amorphous Si54Al46 oxide by ML-hybrid DFT (HSE06) (remark: a learned potential made the glass) => predicted electronic band gap taking tail states into account 5.8 eV
glassy arsenic-sulfur (53 at.% As and 47 at.% S) by ML-hybrid DFT (HSE06) (remark: a learned potential made the glass) => predicted bandgap without tail states 2.4 eV
amorphous Ta40Al32Si28 oxide by ML-hybrid DFT (HSE06) (remark: a learned potential made the glass) => predicted electronic band gap taking tail states into account 4.9 eV
amorphous Sb66Y25Al9 oxide by ML-DFT (r2SCAN) (remark: a learned potential made the glass) => predicted electronic band gap taking tail states into account 2.9 eV